# Estimates from a network trained on simulations for real and hypothetical materials (not simulated directly)

- orthorhombic Sr₂Ag₃Ga₂ in Cmcm, orthorhombic: ML-r²SCAN plasma energy ħω_p 3.32 eV